## Li2Zn2S3 (space group P43212, no. 96)
ML-r²SCAN results
mean κ_lat at room temperature with no phonon–isotope scattering (r2SCAN phonon BTE): 5.7 W m⁻¹ K⁻¹

## alpha-CsB5O8, at a temperature of 300 K
ML-r²SCAN results
κ_L (isotopically pure): 1.94 W m⁻¹ K⁻¹